Estimates for ideal, clean interfaces

According to ML-r2SCAN+rVV10, the normal spinel MgIn₂S₄(100)/cubic ZnSe(100) interface has a work per unit area to separate the interface into two free surfaces of 1.47 J/m2.
At the ML-r2SCAN+rVV10 level, the face-centered cubic Pd(100)/tetragonal Pb₂ZrTiO₆(100) [perovskite (110)] interface (remark: this method failed a lab check: work of separation) shows a work per unit area to separate the interface into two free surfaces of 1.71 J/m2.
According to ML-r2SCAN+rVV10, the face-centered cubic Au(100)/H-phase Ti₂AlN(0001) interface has a work per unit area to separate the interface into two free surfaces of 4.47 J/m2.
At the ML-r2SCAN+rVV10 level, the orthorhombic WTe₂(001)/orthorhombic NbB(001) interface shows a work per unit area to separate the interface into two free surfaces of 1.27 J/m2.
According to ML-r2SCAN+rVV10, R-3m MoB2(10-11) on P63/m Nb3Se4(11-20) has a work per unit area to separate the interface into two free surfaces of 1.92 J/m2.
According to ML-r2SCAN+rVV10, P6/mmm YSi2(11-20) on P42/mmc PtS(100) (remark: this method failed a lab check: work of separation) has a work per unit area to separate the interface into two free surfaces of 2.2 J/m2.
According to ML-r2SCAN+rVV10, the cubic LaMg₂(111)/delafossite PtCoO₂(011̄2) interface has a work per unit area to separate the interface into two free surfaces of 3.24 J/m2.
At the ML-r2SCAN+rVV10 level, the orthorhombic BiTaO₄(010)/rhombohedral ZnSnF₆(011̄2) interface shows a work per unit area to separate the interface into two free surfaces of 0.29 J/m2.
According to ML-r2SCAN+rVV10, the hexagonal PtSb(101̄0)/α-Tl(0001) interface has a work per unit area to separate the interface into two free surfaces of 1.04 J/m2.
At the ML-r2SCAN+rVV10 level, the orthorhombic GdAlO₃(001)/t-HfO₂(100) interface shows a work per unit area to separate the interface into two free surfaces of 2.16 J/m2.
At the ML-r2SCAN+rVV10 level, the hexagonal WB₂(0001)/cubic CuBr(111)A interface (remark: this method failed a lab check: work of separation) shows a work per unit area to separate the interface into two free surfaces of 1.9 J/m2.
At the ML-r2SCAN+rVV10 level, P21/c Co2Al9(101) on I-4 Zr3Te(101) shows a work per unit area to separate the interface into two free surfaces of 2.69 J/m2.
According to ML-r2SCAN+rVV10, the orthorhombic PtGe₂(110)/tetragonal Ti₃Ge(110) interface has a work per unit area to separate the interface into two free surfaces of 2.61 J/m2.
According to ML-r2SCAN+rVV10, Pm-3n Nb3Sn(100) on Pm-3m BaMoO3(110) has a work per unit area to separate the interface into two free surfaces of 2.12 J/m2.
According to ML-r2SCAN+rVV10, Sr(111) in contact with MoSi-ended Mo₃Si(001) (A15 structure) (remark: this method has passed no lab check, and failed one on pairs that react) has a reversible work per unit area to separate the interface into two free surfaces of 2.03 J/m2.
At the ML-r2SCAN+rVV10 level, the B2 LiTl(111)/cubic BaF₂(111) interface (remark: this method failed a lab check: work of separation) shows a work per unit area to separate the interface into two free surfaces of 0.7 J/m2.
According to ML-r2SCAN+rVV10, the oP₁₀-CrB₄(101)/tetragonal Cr₅B₃(001) interface has a work per unit area to separate the interface into two free surfaces of 5.91 J/m2.
At the ML-r2SCAN+rVV10 level, the cubic ScPt(111)/tetragonal MnAl(001) interface shows a work per unit area to separate the interface into two free surfaces of 3.22 J/m2.
According to ML-r2SCAN+rVV10, Au(111) on MoO3(100) (molybdite structure) (remark: this method failed a lab check: a work of adhesion's change between two substrates) has a reversible work per unit area to separate the interface into two free surfaces of 0.45 J/m2.
At the ML-r2SCAN+rVV10 level, I4/m Hf5Te4(110) on Fm-3m BaF2(110) (remark: this method failed a lab check: work of separation) shows a work per unit area to separate the interface into two free surfaces of 0.7 J/m2.
According to ML-r2SCAN+rVV10, the tetragonal MoSi₂(101)/trigonal PtSe₂(0001) interface has a work per unit area to separate the interface into two free surfaces of 0.85 J/m2.
At the ML-r2SCAN+rVV10 level, I4/m Nb5Te4(110) on Fm-3m Cs2PbCl6(100) (remark: this method failed a lab check: work of separation) shows a work per unit area to separate the interface into two free surfaces of 0.36 J/m2.
At the ML-r2SCAN+rVV10 level, I4/m Ti5Te4(110) on Fd-3m C(100) (remark: this method failed a lab check: work of separation) shows a work per unit area to separate the interface into two free surfaces of 1.89 J/m2.
According to ML-r2SCAN+rVV10, the cubic SnF₃(111)/hexagonal MoTe₂(0001) interface has a work per unit area to separate the interface into two free surfaces of 0.17 J/m2.